Estimated by a model fitted to DFT

{"compound": "film of Fm3̄m Cu(100) on I4/mcm Ta₂Si(101)", "method": "ML-r2SCAN+rVV10", "work of separation per unit area [J/m2]": 3.9}
{"compound": "film of P6₃/mmc Mo₂GaC(0001) on I4̄2d AgAlSe₂(103)", "method": "ML-r2SCAN+rVV10", "remark": "this method failed a lab check: work of separation", "work of separation per unit area [J/m2]": 2.6}
{"compound": "Pm-3m Ti3AlC(110) on Fm-3m TbAs(100)", "method": "ML-r2SCAN+rVV10", "work of separation per unit area [J/m2]": 2.6}
{"compound": "P6/mmm TaB2(10-11) on P63/mmc Ru(10-11)", "method": "ML-r2SCAN+rVV10", "work of separation per unit area [J/m2]": 4.5}